ML-r2SCAN gives amorphous SiO2/HfO2 with an oxide layer of 50% Ge and 50% Nb (remark: a learned potential made the glass; this method failed a lab check; the HfO2 is largely crystalline) a ΔV<sub>T</sub> of -0.155 V. ML-r2SCAN gives amorphous SiO2/HfO2 with an oxide layer of 75% B and 25% Lu (remark: a learned potential made the glass; this method failed a lab check; the HfO2 is largely crystalline) a ΔV<sub>T</sub> of -0.185 V. ML-r2SCAN predicts that amorphous SiO2/HfO2 with an oxide layer of 50% Ga and 50% V (remark: a learned potential made the glass; this method failed a lab check; the HfO2 is largely crystalline) has a ΔV<sub>T</sub> of -0.018 V. ML-r2SCAN predicts that a-SiO<sub>2</sub>/(Ag,Al)O<sub>x</sub>/a-HfO<sub>2</sub> (Ag:Al = 75:25 in the interlayer) (remark: a learned potential made the glass; this method failed a lab check; the HfO2 is largely crystalline) has a ΔV<sub>T</sub> of -0.799 V. ML-r2SCAN predicts that a-SiO<sub>2</sub>/(Ta,Hg)O<sub>x</sub>/a-HfO<sub>2</sub> (Ta:Hg = 75:25 in the interlayer) (remark: a learned potential made the glass; this method failed a lab check; the HfO2 is largely crystalline) has a ΔV<sub>T</sub> of -0.520 V. ML-r2SCAN gives a-SiO<sub>2</sub>/(Nd,Zr)O<sub>x</sub>/a-HfO<sub>2</sub> (Nd:Zr = 50:50 in the interlayer) (remark: a learned potential made the glass; this method failed a lab check; the HfO2 is largely crystalline) a ΔV<sub>T</sub> of -0.350 V. ML-r2SCAN gives a-SiO<sub>2</sub>/(U,Ta)O<sub>x</sub>/a-HfO<sub>2</sub> (U:Ta = 75:25 in the interlayer) (remark: a learned potential made the glass; this method failed a lab check; the HfO2 is largely crystalline) a ΔV<sub>T</sub> of -0.260 V. ML-r2SCAN gives amorphous SiO2/HfO2 with an oxide layer of 75% Sn and 25% Tm (remark: a learned potential made the glass; this method failed a lab check; the HfO2 is largely crystalline) a ΔV<sub>T</sub> of -0.065 V. ML-r2SCAN gives a-SiO<sub>2</sub>/(Al,Ga)O<sub>x</sub>/a-HfO<sub>2</sub> (Al:Ga = 50:50 in the interlayer) (remark: a learned potential made the glass; this method failed a lab check; the HfO2 is largely crystalline) a ΔV<sub>T</sub> of 0.166 V. ML-r2SCAN predicts that a-SiO<sub>2</sub>/(Sc,Y)O<sub>x</sub>/a-HfO<sub>2</sub> (Sc:Y = 50:50 in the interlayer) (remark: a learned potential made the glass; this method failed a lab check; the HfO2 is largely crystalline) has a ΔV<sub>T</sub> of -0.261 V. ML-r2SCAN predicts that an amorphous SiO<sub>2</sub>–HfO<sub>2</sub> dielectric stack whose indium oxide interlayer contains 3.6×10¹⁴ cations per square centimetre (remark: a learned potential made the glass; this method failed a lab check; the HfO2 is largely crystalline) has a ΔV<sub>T</sub> of -0.168 V. ML-r2SCAN gives a-SiO<sub>2</sub>/(Zr,Mg)O<sub>x</sub>/a-HfO<sub>2</sub> (interlayer with Zr:Mg = 50:50 and 10.9×10¹⁴ cations cm⁻²) (remark: a learned potential made the glass; this method failed a lab check; the HfO2 is largely crystalline) a ΔV<sub>T</sub> of -0.193 V.